Approximate values from a learned model (not calculations):

ML-r2SCAN+rVV10 run on GeSi5 in P-62m finished: E_form = 0.03 eV atom⁻¹
ML-r²SCAN run on LiSc2Ag in C2/m finished: E_form = -0.09 eV atom⁻¹
ML-r²SCAN run on Nb₄BiRbO₁₂ in #146 finished: E_form = -2.65 eV atom⁻¹
ML-r2SCAN+rVV10 run on AuAs2 in Pnnm finished: E_form = 0.03 eV atom⁻¹